Surrogate-model predictions

At the surrogate r²SCAN+rVV10 level, an orthorhombic SrRuO3(100)/orthorhombic CaBr2(010) junction (remark: this method failed a lab check: work of separation) shows a work of separation of 0.92 J m⁻².
According to surrogate r²SCAN+rVV10, a trigonal ZrSe2(0001)/hexagonal WS2(0001) junction has a work of separation of 0.29 J m⁻².
At the surrogate r²SCAN+rVV10 level, Fm-3m RbI(110) on Pnma GdAlO3(001) shows a work of separation of 0.36 J m⁻².
At the surrogate r²SCAN+rVV10 level, a fcc Au(111)/C49 ZrSi2(021) junction shows a work of separation of 2.44 J m⁻².
At the surrogate r²SCAN+rVV10 level, In(101)/CoO-ended delafossite-structured PtCoO2(01−11) (remark: this method has passed no lab check, and failed one on pairs that react) shows a work of separation of 2.05 J m⁻².
According to surrogate r²SCAN+rVV10, Fm-3m Pt(110) on Fm-3m LaBi(100) has a work of separation of 2.9 J m⁻².
At the surrogate r²SCAN+rVV10 level, a cubic ZrC(100)/tetragonal Sn(110) junction shows a work of separation of 1.48 J m⁻².
At the surrogate r²SCAN+rVV10 level, C2/m TaAs2(20-1) on P63/mmc CrSb(10-10) shows a work of separation of 1.41 J m⁻².
According to surrogate r²SCAN+rVV10, a monoclinic Co2Al9(001)/tetragonal CuAlS2(110) junction (remark: this method failed a lab check: work of separation) has a work of separation of 1.21 J m⁻².
At the surrogate r²SCAN+rVV10 level, an orthorhombic Y4C5(110)/trigonal SrMg2As2(0001) junction (remark: this method failed a lab check: work of separation) shows a work of separation of 1.11 J m⁻².
At the surrogate r²SCAN+rVV10 level, Pnnm PtGe2(110) on Pm-3m LaCd(100) shows a work of separation of 3.02 J m⁻².
According to surrogate r²SCAN+rVV10, a L12 Ni3Si(110)/orthorhombic SrCaSn(100) junction (remark: this method failed a lab check: work of separation) has a work of separation of 2.18 J m⁻².
According to surrogate r²SCAN+rVV10, Ca(111)/rutile-structured MgF2(101) (remark: this method failed a lab check: a work of adhesion's change between two substrates) has a work of separation of 0.66 J m⁻².
At the surrogate r²SCAN+rVV10 level, a hexagonal Hf(0001)/wurtz-stannite Cu2CdSiSe4(010) junction (remark: this method failed a lab check: work of separation) shows a work of separation of 2.37 J m⁻².
At the surrogate r²SCAN+rVV10 level, an orthorhombic SrCaSi(100)/rutile CoF2(100) junction shows a work of separation of 1.64 J m⁻².
At the surrogate r²SCAN+rVV10 level, a cubic La(100)/tetragonal Pd4Se(001) junction shows a work of separation of 4.17 J m⁻².
At the surrogate r²SCAN+rVV10 level, CuPd(110)/Y-ended aluminium diboride-structured YB2(0001) (remark: this method has passed no lab check, and failed one on pairs that react) shows a work of separation of 3.64 J m⁻².
At the surrogate r²SCAN+rVV10 level, a hexagonal C(0001)/rhombohedral Zr3O(0001) junction shows a work of separation of 1.51 J m⁻².
According to surrogate r²SCAN+rVV10, a monoclinic Ta2Se3(10-1)/tetragonal Nb4O5(100) junction has a work of separation of 1.58 J m⁻².
At the surrogate r²SCAN+rVV10 level, an orthorhombic RuB2(100)/trigonal Ge2As2Te5(0001) junction (remark: this method failed a lab check: work of separation) shows a work of separation of 1.07 J m⁻².
According to surrogate r²SCAN+rVV10, Pnna GeAsSe(001) on P4/mmm K2PtCl4(001) has a work of separation of 0.15 J m⁻².
According to surrogate r²SCAN+rVV10, an orthorhombic Ti6Ge5(010)/AlB2-type YSi2(10-11) junction has a work of separation of 2.34 J m⁻².
According to surrogate r²SCAN+rVV10, P41212 SiO2(100) on P3121 AlAsO4(01-12) has a work of separation of 2.59 J m⁻².
According to surrogate r²SCAN+rVV10, an orthorhombic Mo2C(101)/cubic K2PtCl6(111) junction (remark: this method failed a lab check: work of separation) has a work of separation of 1.78 J m⁻².